| crystal | space group | case | theory | remark | result |
|---|---|---|---|---|---|
| Nb₅Cr₄Fe | P4/mmm | - | ML-r2SCAN | - | lowest free-carrier plasma energy 4.0 eV |
| C₁₄H₁₅F₂HgB₃ | P1̄ | - | ML-r²SCAN+rVV10 | - | density of states effective mass for electrons 4 m_e |
| CaAu₃Ge₃ | P2₁/m | - | ML-r2SCAN | - | bulk resistivity × electron mean free path 22 ×10⁻¹⁶ Ω m² |
| ScGaO₂S | P4mm | - | ML-r2SCAN | - | highest shear-mode piezoelectric charge coefficient 6 pC/N |
| Ir₂Au₂Te₃ | C2/m | - | ML-r2SCAN | - | 550 nm reflectance 48 % |
| (100)-oriented MgCr₅N₈ surface | F4̄3m | - | ML-r2SCAN | - | tensile surface stress τ averaged over in-plane directions 1.5 N/m |
| SrPtZnGe2 | I-4m2 | - | ML-r2SCAN | - | CIE L* 72 |
| NiSc2F9 | P321 | - | ML-r²SCAN+U | - | characteristic Debye temperature Θ 482 K |
| Ti₄TaC₅ | I4/mmm | - | ML-r2SCAN | - | ε″ (interband, 1.5 eV) 13 |
| PO2F | Cc | - | ML-r2SCAN | - | stabilisation energy of the electron polaron 180 meV |
| InGaAs₂ | P4̄m2 | Mg at the Ga position | ML-r²SCAN+rVV10 with HSE06 band edges | further charges may be stable | (0/-) acceptor level below the conduction band 0.7 eV |
| ZnO | P6₃mc | Al at the Zn position, in the growth that favours it most | ML-r²SCAN with HSE06 band edges | further charges may be stable | defect formation energy ΔHD,q (q = 0, EF = EV) 0.1 eV |
| LaRhIrInP | P4/nmm | - | ML-r2SCAN | - | stiffness matrix element C44 53 GPa |
| SrPd2SnSi | P4/nmm | - | ML-r2SCAN | - | R_min at the reflectivity dip 37 % |
| Mg₂Nb₂S₇ | Cmc2₁ | H interstitial, in the growth that favours it most | ML-r²SCAN with HSE06 band edges | further charges may be stable | defect formation energy ΔHD,q (q = +1, EF = EV) -0.2 eV |
| GaFe₂BiRh₄O₁₂ | P1 | - | ML-r²SCAN+U shifted to the HSE06 gap | - | birefringence at 589 nm 0.13 |